ML-DFT (r2SCAN) gives AuNbSn [P-1, #2] a predicted band gap of 0.0 eV. ML-r2SCAN+rVV10 predicts that amorphous Ge37Te5Se58 (remark: a learned potential made the glass) has a Young's modulus of 20 GPa. ML-r2SCAN+rVV10 with HSE06 band edges gives the SiO2(110) (rutile type)/Bi(0001) interface an electron barrier of 2.9 eV. ML-r2SCAN+U gives Mn2Co4Tc3O18 [P-1, #2] a bulk modulus of 89 GPa. ML-DFT (r2SCAN) predicts that Sr4ScHO5 [R-3m, #166] has a hole mass of 3.2 m_e. ML-r2SCAN+rVV10 with HSE06 band edges predicts that a Si atom occupying an Al lattice site (Si_Al) in AgCd2AlTe4 [I-42m, #121] (remark: further charges may be stable) has a transition level above valence band (+1/0) of 1.5 eV. ML-r2SCAN+rVV10 gives NaBiTeS [F-43m, #216] (remark: without LO-TO splitting) a highest zone-center phonon frequency of 199 cm-1. ML-r2SCAN+rVV10 predicts that non-crystalline copper-nitrogen-hydrogen (67 at.% Cu, 15 at.% N and 18 at.% H, 2.247 g/cc) (remark: a learned potential made the glass) has a formation energy of 0.3 eV/atom. ML-r2SCAN+rVV10 predicts that non-crystalline Zr19.2Mg11.1Al8.1O61.6 (remark: a learned potential made the glass) has a Young's modulus of 137 GPa. ML-DFT (r2SCAN) gives a dilute Si solute in Mo [Im-3m] a heat of solution from its element of -0.5 eV. ML-hybrid DFT (HSE06) gives C5H6AgN3O3 [P1, #1] a predicted band gap of 4.1 eV. an ML model of a dielectric-dependent hybrid + spin-orbit coupling gives β-Al0.25In0.25Ga1.5O3/β-Al1.25Ga0.75O3 on β-Ga2O3(010) (remark: this method failed a lab check) an electron barrier from the first layer into the second of 1.3 eV. ML-DFT (r2SCAN) predicts that Sm9Mn6In3Ga2C7 [Pm-3m] has a plasma frequency of 1.6 eV. ML-r2SCAN+rVV10 predicts that the monazite-structured LaPO4(001)/Au(001) interface (remark: this method failed a lab check) has a work of separation of 0.6 J/m². ML-r2SCAN+rVV10 predicts that amorphous Al69Zr31 oxynitride with 18% N (remark: a learned potential made the glass) has a Young's modulus of 156 GPa. ML-r2SCAN+rVV10 predicts that the (100) surface of Co3Si4Ge4Te3 [F-43m] has a surface energy of 0.9 J/m2.